Machine-learning estimates, not calculations

Task: estimate the surrogate r²SCAN+rVV10 result for cubic MgS (100) covered by monoclinic MgWO₄ (110).
Answer: work of separation 0.89 J/m²

Q: What does surrogate r²SCAN+rVV10 give for chalcopyrite CaGeN₂ (101) covered by tetragonal ZnCN₂ (100)?
A: The work of separation is 1.82 J/m².

Q: What does surrogate r²SCAN+rVV10 give for hexagonal WS₂ (0001) covered by hexagonal SrIn₂P₂ (0001)?
A: The work of separation is 0.56 J/m².

Task: estimate the surrogate r²SCAN+rVV10 result for tetragonal Ba₂HfS₄ (001) covered by monoclinic ScNbO₄ (110).
Answer: work of separation 0.74 J/m²